These calculated values have been blurred a little, so none is exact

compound	symmetry	system	theory	result
zinc sulfide	F4̄3m, cubic	diffusion of the Sn_Zn-V_Zn complex, zinc-blende, neutral	approximate HSE06 hybrid DFT	migration barrier (in all three dimensions) 1.54 eV
monoclinic ZrO2	P21/c	Mg on Zr's site next to N on O's site	approximate HSE06 hybrid DFT	transition level above valence band (0/-3) 2.59 eV